{"compound": "Mg3Pd4Ga4", "space_group": "Immm", "method": "ML-r2SCAN meta-GGA", "plasma frequency [eV]": 5.3}
{"compound": "K2Pb(WO4)2", "space_group": "R-3m", "system": "Pb-site Er", "method": "ML-r2SCAN with HSE06 band edges", "remark": "further charges may be stable; 4f levels left out", "transition level above valence band (+1/0) [eV]": 4.1}
{"compound": "YScPdCu", "space_group": "F-43m", "system": "(111) surface", "method": "ML-r2SCAN meta-GGA", "surface energy [J/m²]": 1.3}
{"compound": "AlSb", "space_group": "P63mc", "system": "(11-20) surface", "method": "ML-r2SCAN meta-GGA", "ionization potential [eV]": 5.1}